Source of all values: a machine-learned model estimating the named method's output, not calculations or measurements. Some random noise has been added.

For the In(101)/rock salt-type VC(001) stack with 0.44 ML of Mg between the layers (remark: not checked against measurements), we find the ML-estimated r2SCAN relaxed adhesion energy (work per area to split the interface, minimized over which surface keeps the impurity) to be 0.97 J/m².
The incremental binding energy (separate cluster and interstitial minus the combined complex, all neutral) for the complex formed when interstitial C joins a complex of one vacancy and four As on adjoining lattice sites in Ge (Fd-3m), according to ML-estimated HSE06, is 0.6 eV.
The ML-estimated HSE06 binding energy for polar orthorhombic HfO2 with Ba substituting for Hf sitting right next to C substituting for Hf (remark: all defects neutral) is about 1.14 eV.
The ML-estimated r2SCAN prediction for the interfacial segregation energy (energy at the preferred interface site, taking the semiconductor interior as zero) of interstitial W in the interfacial region of Gd3Si5/Si(110) (remark: an idealized interface) is about -3.38 eV.
Q: What is the ML-estimated r2SCAN work of separation (relaxed separated slabs minus the joined interface, per unit area, with the impurity on its preferred side) for V-ended SrVO3(001) (cubic perovskite structure) covered first with Cl impurities at 8.2e14 cm⁻² and then with Sn(100) (remark: not checked against measurements)? A: 0.4 J/m2.
